| crystal | symmetry | system | method | result |
|---|---|---|---|---|
| RuMgSrO₆ | #5 | - | ML-r2SCAN+U shifted to the HSE06 gap | direct absorption onset at α = 10 μm⁻¹ 2.1 eV |
| AuCu₂In₃Zn₄Sc₂Ca₂ | #147 | neutral zinc vacancy (V_{Zn}), zinc-rich environment | ML-DFT-r2SCAN | total moment difference (final − initial) 0.0 Bohr magnetons |
| Y₂TePdCu | #11 | - | ML-DFT-r2SCAN | root-mean-square Fermi velocity 3.7 ×10⁵ m/s |
| SnZrHf₂N | #63 | - | ML-DFT-r2SCAN | resistivity × MFP, worst axis 32 ×10⁻¹⁶ Ω m² |